Estimates for ideal, clean interfaces

With ML-r2SCAN+rVV10, we obtain for marcasite-type CuSe2(010) on a trigonal CaZn2As2(0001) substrate (remark: this method failed a lab check: work of separation) a work of interfacial separation of 0.58 J/m2.
Calculations on a Pt3Sn(111)/LiAlO2(100) stack with ML-r2SCAN+rVV10 (remark: this method failed a lab check: a work of adhesion's change between two substrates) yield a work of separation (WoS) of 0.68 J/m2.
With ML-r2SCAN+rVV10, we obtain for a CuZn(110)/CaZrO3(001) stack (remark: this method failed a lab check: a work of adhesion's change between two substrates) a work of separation (WoS) of 0.99 J/m2.
With ML-r2SCAN+rVV10, we obtain for cubic Cu3Au(110) on an orthorhombic SiS2(110) substrate (remark: this method failed a lab check: work of separation) a work of interfacial separation of 0.55 J/m2.
Calculations on Zn(0001) on B2O3(01−11) (trigonal boria structure) with ML-r2SCAN+rVV10 (remark: this method failed a lab check: a work of adhesion's change between two substrates) yield a work of separation (WoS) of 0.25 J/m2.
With ML-r2SCAN+rVV10, we obtain for body-centered tetragonal In(110) on an orthorhombic InGaN2(110) [wurtzite (10-10)] substrate (remark: this method failed a lab check: work of separation) a work of interfacial separation of 1.47 J/m2.
With ML-r2SCAN+rVV10, we obtain for Pm-3m Ti3InN(110) on Fd-3m ZnGa2O4(110) (remark: this method failed a lab check: work of separation) a work of interfacial separation of 3.68 J/m2.
With ML-r2SCAN+rVV10, we obtain for rutile IrO2(100) on a L10 NbIr(101) substrate a work of interfacial separation of 4 J/m2.
With ML-r2SCAN+rVV10, we obtain for face-centered cubic Ag(100) on a cubic In2O3(100) substrate (remark: this method failed a lab check: work of separation) a work of interfacial separation of 1.21 J/m2.
Calculations on α-W(110) on a B2 TbMg(100) substrate with ML-r2SCAN+rVV10 yield a work of interfacial separation of 3.37 J/m2.
Calculations on L12 ScRh3(100) on a hexagonal WSe2(0001) substrate with ML-r2SCAN+rVV10 (remark: this method failed a lab check: work of separation) yield a work of interfacial separation of 1.48 J/m2.
With ML-r2SCAN+rVV10, we obtain for Fd-3m ZnGa2O4(100) on I-4 ZnAl2Te4(100) a work of interfacial separation of 1.29 J/m2.